Task: estimate the ML-r2SCAN+rVV10 shifted to the HSE06 gap result for B18H24Cl2 (P-1, triclinic).
Answer: n at 589 nm 1.8

Task: estimate the ML-r2SCAN+rVV10 shifted to the HSE06 gap result for Ca2ZnN2 (Cmc21, orthorhombic).
Answer: n at 589 nm 2.6

Q: What does ML-r2SCAN+rVV10 shifted to the HSE06 gap give for C10H9BrN4O (P-1)?
A: The n at 589 nm is 1.9.

Q: What does ML-r2SCAN+rVV10 shifted to the HSE06 gap give for MgScO(BO3) (P321, trigonal)?
A: The n at 589 nm is 1.8.

Task: estimate the ML-r2SCAN+U shifted to the HSE06 gap result for Bi25FeO39 (P1, triclinic).
Answer: n at 589 nm 2.4

Task: estimate the ML-r2SCAN shifted to the HSE06 gap result for Eu4Mg3Si2Hg3S8O6 (P3221, trigonal).
Answer: n at 589 nm 2.4

Q: What does ML-r2SCAN+rVV10 shifted to the HSE06 gap give for C8H20P2O2Pb (C2/c, monoclinic)?
A: The n at 589 nm is 1.8.

Task: estimate the ML-r2SCAN shifted to the HSE06 gap result for RbNaSnF6 (P312, trigonal).
Answer: n at 589 nm 1.4

Task: estimate the ML-r2SCAN shifted to the HSE06 gap result for 2H-silver aluminate.
Answer: n at 589 nm 2.3

Task: estimate the ML-r2SCAN shifted to the HSE06 gap result for Sr5Ga6O14 (Cmc21).
Answer: n at 589 nm 1.8

Q: What does ML-r2SCAN shifted to the HSE06 gap+SOC give for PtSi2As4 (P-3, trigonal)?
A: The n at 589 nm is 4.6.

Task: estimate the ML-r2SCAN shifted to the HSE06 gap result for neodymium phosphate (P3121, trigonal).
Answer: n at 589 nm 1.7

Q: What does ML-r2SCAN+U shifted to the HSE06 gap give for Mn3In2Zn3O12 (Ia-3d, cubic)?
A: The n at 589 nm is 2.3.

Task: estimate the ML-r2SCAN+U shifted to the HSE06 gap result for Na2GaAsF8 (Cmmm, orthorhombic).
Answer: n at 589 nm 1.5

Task: estimate the ML-r2SCAN shifted to the HSE06 gap result for Ba3La2Tl4MoPd2O18 (R3).
Answer: n at 589 nm 2.9

Task: estimate the ML-r2SCAN shifted to the HSE06 gap result for Cs2Ta4O11 (R-3c, rhombohedral).
Answer: n at 589 nm 2.2

Task: estimate the ML-r2SCAN shifted to the HSE06 gap result for LiBiMgO4 (Imma, orthorhombic).
Answer: n at 589 nm 2.0

Q: What does ML-r2SCAN+rVV10 shifted to the HSE06 gap give for Mn(SH)Br (P3m1, trigonal)?
A: The n at 589 nm is 2.2.

Task: estimate the ML-r2SCAN+U shifted to the HSE06 gap result for Tl2MnSnCl6 (R-3, rhombohedral).
Answer: n at 589 nm 2.2

Task: estimate the ML-r2SCAN+rVV10 shifted to the HSE06 gap result for Fr2YCuBr6 (Fm-3m, cubic).
Answer: n at 589 nm 1.9

Task: estimate the ML-r2SCAN shifted to the HSE06 gap result for MnCrO3(SeO3) (P21, monoclinic).
Answer: n at 589 nm 2.2

Task: estimate the ML-r2SCAN shifted to the HSE06 gap result for Mg4TeS3O16 (C2/c).
Answer: n at 589 nm 1.7

Task: estimate the ML-r2SCAN+rVV10 shifted to the HSE06 gap result for tantalum dioxyfluoride (Cmcm, orthorhombic).
Answer: n at 589 nm 2.0

Task: estimate the ML-r2SCAN+rVV10 shifted to the HSE06 gap result for Ba2CaScSb3 (P-1, triclinic).
Answer: n at 589 nm 3.8

Q: What does ML-r2SCAN+rVV10 shifted to the HSE06 gap give for C3H10ClP3Pd (P-1, triclinic)?
A: The n at 589 nm is 2.0.

Q: What does ML-r2SCAN shifted to the HSE06 gap give for dilithium tetrachlorocuprate (C2/m, monoclinic)?
A: The n at 589 nm is 1.8.

Q: What does ML-r2SCAN shifted to the HSE06 gap+SOC give for HfTiRh2Bi2 (Pm)?
A: The n at 589 nm is 5.7.

Q: What does ML-r2SCAN shifted to the HSE06 gap give for CaHfN2 (P3, trigonal)?
A: The n at 589 nm is 2.8.

Q: What does ML-r2SCAN shifted to the HSE06 gap give for Ba6CaY3Os2O18 (I-4, tetragonal)?
A: The n at 589 nm is 2.1.

Q: What does ML-r2SCAN+rVV10 shifted to the HSE06 gap give for K2CdGeBr6 (R3)?
A: The n at 589 nm is 2.2.

Q: What does ML-r2SCAN+U shifted to the HSE06 gap give for Cs4U3WO12 (Im-3m, cubic)?
A: The n at 589 nm is 2.3.

Q: What does ML-r2SCAN+rVV10 shifted to the HSE06 gap give for SrYCrSe4 (P21/m, monoclinic)?
A: The n at 589 nm is 3.2.